Estimated by a model fitted to DFT

We ran estimated r2SCAN+rVV10 on R-3m PdCoO2(01-12) on I-42d ZnGeAs2(101) (remark: this method failed a lab check: work of separation) and found that its interface separation energy is 0.8 J/m2.

We ran estimated r2SCAN+rVV10 on FePt (001) on LiAlSi (100) (remark: this method failed a lab check: work of separation) and found that its interface separation energy is 4 J/m2.

We ran estimated r2SCAN+rVV10 on CaAgAs (0001) on CrGeTe3 (0001) and found that its interface separation energy is 0.6 J/m2.

We ran estimated r2SCAN+rVV10 on Fm-3m TmN(100) on Pnnm FeP2(010) and found that its interface separation energy is 1.3 J/m2.

We ran estimated r2SCAN+rVV10 on Fm-3m Pt(111) on Fm-3m Li3Sb(111) (remark: this method failed a lab check: work of separation) and found that its interface separation energy is 1.9 J/m2.

We ran estimated r2SCAN+rVV10 on CuS2 (100) on NbFeSb (100) (remark: this method failed a lab check: work of separation) and found that its interface separation energy is 2.6 J/m2.

When Fm-3m NdSe(100) on Pmmm KAuO2(010) is calculated with estimated r2SCAN+rVV10 (remark: this method failed a lab check: work of separation), the interface separation energy is 0.4 J/m2.

We ran estimated r2SCAN+rVV10 on ThNi2 (0001) on LaMg2 (110) and found that its interface separation energy is 3.3 J/m2.

When NiAl (111) on Nb5Se4 (110) is calculated with estimated r2SCAN+rVV10, the interface separation energy is 1.9 J/m2.

When Pnma LaCrO3(001) on P3221 SiO2(10-11) is calculated with estimated r2SCAN+rVV10, the interface separation energy is 3 J/m2.

When SiO2 (110) [I-42d] on Sr3SiO (010) is calculated with estimated r2SCAN+rVV10, the interface separation energy is 2.9 J/m2.

We ran estimated r2SCAN+rVV10 on P4/mmm NbIr(100) on Pm-3m SrTiO3(100) (remark: this method failed a lab check: work of separation) and found that its interface separation energy is 2.7 J/m2.

We ran estimated r2SCAN+rVV10 on YB2 (10-11) on ScN (100) (remark: this method failed a lab check: work of separation) and found that its interface separation energy is 1.5 J/m2.

We ran estimated r2SCAN+rVV10 on CdCl2 (0001) on NaF (100) and found that its interface separation energy is 0.2 J/m2.

We ran estimated r2SCAN+rVV10 on Cr3C2 (001) on Y2BiO2 (001) and found that its interface separation energy is 2.7 J/m2.

We ran estimated r2SCAN+rVV10 on P4/mmm FePt(100) on F-43m GaP(100) (remark: this method failed a lab check: work of separation) and found that its interface separation energy is 2.7 J/m2.